A fitted model's guesses for real and hypothetical materials (not calculations).

| crystal | space group | theory | remark | result |
|---|---|---|---|---|
| Si2Sn3Ge2As3 | P4/nmm | ML-r²SCAN | - | resistivity ρ at 300 K 24 μΩ cm |
| Ga/Hf-doped Al2O3 glass (10 cation % Ga and 6 cation % Hf) | - | ML-r2SCAN+rVV10 | a learned potential made the glass | ΔE_f -3.1 eV/atom |